Neural-network predictions for materials that may not exist

According to ML-DFT-r2SCAN, an isolated Ru impurity in hexagonal Zr in #191 has a solution energy relative to the elemental solute of 0.29 eV.